Learned estimates of DFT results for real and hypothetical materials (not simulated directly):

Compound; Symmetry; System; Method; Remark; Estimated E_gap at the surface [eV]
CaMn(CO3)2; R-3; (10-14) surface; ML-r2SCAN+U; -; 4.25
K3AsSe4; Pnma, orthorhombic; (011) surface; ML-r2SCAN+rVV10; -; 1.56
MgZnSiO4; R-3, rhombohedral; (21-31) surface; ML-r2SCAN meta-GGA; -; 3.28
Sc2HfO5 (scandium hafnium oxide); Cmc2_1, orthorhombic; (010) surface; ML-r2SCAN meta-GGA; -; 4.17
Ta2SbO6F; Imma, orthorhombic; (110) surface; ML-r2SCAN meta-GGA; -; 2.44
Ba3BeCN4; R-3m, rhombohedral; (10-14) surface; ML-r2SCAN meta-GGA; -; 1.34
K3UZnF9 (potassium uranium zinc fluoride); Pm-3m, cubic; (110) surface; ML-r2SCAN+U; -; 1.60
LiVMoO6 (lithium vanadium molybdenum oxide); C2/m, monoclinic; (001) surface; ML-r2SCAN+U; -; 2.96
LaGaO3 (lanthanum gallium oxide); R-3c, rhombohedral; (10-11) surface; ML-r2SCAN meta-GGA; -; 3.39
TlInMo2O8 (thallium indium molybdenum oxide); Pnma, orthorhombic; (410) surface; ML-r2SCAN meta-GGA; -; 3.62
Ho2Zn(SO4)2(TeO3)2; P2_1, monoclinic; (100) surface; ML-r2SCAN meta-GGA; 4f levels left out; 4.26
Ba2Gd2O5 (barium gadolinium oxide); P2_1/c, monoclinic; (100) surface; ML-r2SCAN meta-GGA; -; 3.11
SrZnMo3O11; Pnma; (101) surface; ML-r2SCAN meta-GGA; -; 3.10
In3SbO6; P2_1/m, monoclinic; (101) surface; ML-r2SCAN+rVV10; -; 1.82
VFe3P2O12; P21/m; (10-1) surface; ML-r2SCAN+U; -; 1.72
La2CO5; P2_1/c, monoclinic; (010) surface; ML-r2SCAN meta-GGA; -; 4.44
orthoferrite TbFeO3; -; (100) surface; ML-r2SCAN meta-GGA; 4f levels left out; 2.38
PbI2; Pnma; (001) surface; ML-r2SCAN+rVV10; -; 2.75
RbGdMnS3 (rubidium gadolinium manganese sulfide); Cmcm, orthorhombic; (010) surface; ML-r2SCAN+rVV10; -; 1.93
Cs2CaI4; P21/m; (010) surface; ML-r2SCAN+rVV10; -; 4.25
SrZnNF; P1, triclinic; (1-11) surface; ML-r2SCAN meta-GGA; -; 1.38
BaCu2TeO4; P3_121, trigonal; (10-11) surface; ML-r2SCAN meta-GGA; -; 0.98
ScNbO4; C2/m; (11-2) surface; ML-r2SCAN meta-GGA; -; 3.42
MgCd2Se2S; Cmc2_1, orthorhombic; (010) surface; ML-r2SCAN+rVV10; -; 1.91
LaFeTeO6; P312, trigonal; (11-22) surface; ML-r2SCAN meta-GGA; -; 1.63
Sr3YBi3 intermetallic; P2_1/c, monoclinic; (100) surface; ML-r2SCAN+rVV10; -; 0.96
GaOCl; P2_1/m, monoclinic; (100) surface; ML-r2SCAN meta-GGA; -; 3.87
Mn3Fe4S6O24; P-1, triclinic; (010) surface; ML-r2SCAN+U; -; 2.07
Ba3NbAs3O; Pnma, orthorhombic; (010) surface; ML-r2SCAN+rVV10; -; 1.22
CsZnCl3; Pm-3m; (210) surface; ML-r2SCAN+U; -; 2.62
InP2S4F; C2/m, monoclinic; (20-1) surface; ML-r2SCAN+rVV10; -; 1.65
SnP2O3Cl8; P-1, triclinic; (010) surface; ML-r2SCAN+rVV10; -; 3.85